Neural-network predictions for known or invented materials.

1. Ca2TeSe in R3m: ML-r²SCAN and r²SCAN+rVV10 static dielectric constant 7
2. Sn₂Na₂O₅ in P2₁: ML-r2SCAN meta-GGA static dielectric constant 11
3. Sn₂BaO₅ in C2/c: ML-r2SCAN meta-GGA static dielectric constant 13
4. Ti₂Hf₃GeO₁₂ in I4₁/a: ML-r2SCAN meta-GGA static dielectric constant 28
5. ReW₁₈S₃₅ in P3m1: ML-r²SCAN and r²SCAN+rVV10 static dielectric constant 11
6. Al₃FeAs₃Se in Pmn2₁: ML-HSEsol static dielectric constant 10
7. BiAgBaTe₃ in P2₁/m: ML-r²SCAN and r²SCAN+rVV10 static dielectric constant 28
8. BAsO₃Se in P1: ML-r2SCAN meta-GGA static dielectric constant 6.3
9. Sn₂ZnNb₆O₁₈ in Pbcn: ML-r2SCAN meta-GGA static dielectric constant 59
10. W₂UO₉ in P1̄: ML-r2SCAN meta-GGA static dielectric constant 30
11. Ba2ScTaS6 in P21/c: ML-r2SCAN meta-GGA static dielectric constant 83
12. VIn₂ScO₆ in R3: ML-r²SCAN, with HSE06's ε∞ static dielectric constant 16
13. Sc₂GeO₅ in C2/c: ML-HSE06 hybrid DFT static dielectric constant 12
14. AuYLaLiSeO₃ in P4bm: ML-r²SCAN+U and HSE06 static dielectric constant 22
15. Hf₇SrSiO₁₈ in P1: ML-r2SCAN meta-GGA static dielectric constant 20
16. Cu₃Sr₂O₅ in Cmmm: ML-r²SCAN and HSE06 static dielectric constant 11
17. Ti₂CaBaO₆ in Pmm2: ML-HSE06 hybrid DFT static dielectric constant 65
18. Ge2Se5 in C2221: ML-r²SCAN+U+rVV10 and HSE06 static dielectric constant 8
19. SrSbF₇ in P1̄: ML-r2SCAN meta-GGA static dielectric constant 7
20. Mg3RuO5 in C2/m: ML-r2SCAN meta-GGA static dielectric constant 12
21. Al2TeO6 in P-31m: ML-r2SCAN meta-GGA static dielectric constant 11
22. Bi₂SrS₄ in I422: ML-r²SCAN and r²SCAN+rVV10 static dielectric constant 50
23. VTiMg₂O₆ in P1: ML-r²SCAN+U and HSE06 static dielectric constant 24
24. Be₂GeSiP₄ in I4̄: ML-r²SCANh static dielectric constant 10
25. LiPuO2(AsO4) in P-1: ML-PBEsol+U static dielectric constant 8
26. Ga₂PbO₅ in Cmcm: ML-r²SCANh static dielectric constant 19
27. MnP2O6 in C2/m: ML-r²SCAN+U and HSE06 static dielectric constant 7
28. Ba₃AsSe₃ in C2/m: ML-r²SCAN and r²SCAN+rVV10 static dielectric constant 12
29. Be₂RbP₃O₁₀ in C2/c: ML-r2SCAN meta-GGA static dielectric constant 5.2
30. LiBN₄H₈ in P2₁: ML-r²SCAN and r²SCAN+rVV10 static dielectric constant 4.2
31. VMgBaF₆ in P2/m: ML-r²SCAN+U and HSE06 static dielectric constant 8
32. TeSe₂O₆ in C2/c: ML-r2SCAN meta-GGA static dielectric constant 16